# Values estimated by a neural network (not simulated directly)

With ML-r2SCAN+rVV10, we obtain for a trigonal BaMg2Sb2 (0001)/tetragonal lanthanum oxytelluride (101) stack, coincidence cell 2 (remark: this method failed a lab check) a work of separation (WoS) of 1.00 J/m2.

With ML-r2SCAN+rVV10, we obtain for a tetragonal manganese aluminum (001)/rhombohedral RbTmS2 (10-11) stack, coincidence cell 3 (remark: this method failed a lab check) a work of separation (WoS) of 0.60 J/m2.

Calculations on a rhombohedral lithium tantalate (11-20)/indium monoselenide (0001) (P6_3/mmc) stack with ML-r2SCAN+rVV10 (remark: this method failed a lab check) yield a work of separation (WoS) of 0.26 J/m2.

Calculations on a hexagonal aluminum nitride (10-10)/cubic silicon (100) stack with ML-r2SCAN+rVV10 (remark: this method failed a lab check) yield a work of separation (WoS) of 2.14 J/m2.

With ML-r2SCAN+rVV10, we obtain for a cubic barium zirconate (110)/cubic tantalum nitride (100) stack (remark: this method failed a lab check) a work of separation (WoS) of 1.90 J/m2.

With ML-r2SCAN+rVV10, we obtain for a silica (100) (P4_12_12)/tetragonal zinc indium telluride (100) stack (remark: this method failed a lab check) a work of separation (WoS) of 1.34 J/m2.

With ML-r2SCAN+rVV10, we obtain for an orthorhombic HfGeTe4 (010)/cubic germanium (111) stack (remark: this method failed a lab check) a work of separation (WoS) of 0.76 J/m2.

Calculations on P63/mmc CuS(0001) on I4/mmm Hf3Te2(001) with ML-r2SCAN+rVV10 (remark: this method failed a lab check) yield a work of separation (WoS) of 0.67 J/m2.